Within ML-r2SCAN+rVV10, In<sub>3</sub>Y<sub>3</sub>NpS<sub>8</sub> (space group R-3m) is found to have an electron mass (in the ab plane) of 4 m_e.
Ca2LaPd4 (space group Immm) was studied in ML-r²SCAN, where its resistivity times mean free path equals 23 ×10⁻¹⁶ Ω m².
Y<sub>3</sub>ZrFeSi<sub>2</sub>Rh<sub>4</sub> (space group Immm) was studied in ML-r²SCAN, where its formation energy with spin-orbit coupling equals -0.9 eV/atom.
Within ML-r²SCAN, La<sub>4</sub>Au<sub>2</sub>In<sub>5</sub> (space group P2/m) is found to have a lowest plasma frequency of 2.7 eV.
BaCu<sub>5</sub>AuP<sub>2</sub> (space group P4/mmm) was studied in ML-r²SCAN, where its daylight through a 10 nm film equals 36 %.
Nb4CuSnN2 (space group P-6m2) was studied in ML-r²SCAN, where its permittivity at 633 nm (ε2) equals 22.
Within ML-r²SCAN, Mg4In4SnPt4RhW (space group I4/mmm) is found to have a cohesive energy with spin-orbit coupling of 3.9 eV/atom.
Mg<sub>8</sub>Ga<sub>3</sub>Si<sub>9</sub>Ru<sub>4</sub> (space group F-43m) was studied in ML-r²SCAN, where its plasmonic quality −ε1/ε2 at 633 nm equals 0.0.
Within ML-r²SCAN, Ag2AlTlS4 (space group I-4) is found to have a hole mass (in the ab plane) of 1.4 m_e.
Within ML-r²SCAN, Sc6GeTh3Se2 (space group C2/m) is found to have an estimated band gap with spin-orbit coupling of 0.0 eV.
Within ML-r²SCAN, BaAg10Ga2 (space group Fmmm) is found to have a least unscreened plasma energy over polarisations of 4.4 eV.
Within ML-r2SCAN+rVV10, MnAuNbS<sub>4</sub> (space group Imma) is found to have an elastic constant (C33) of 103 GPa.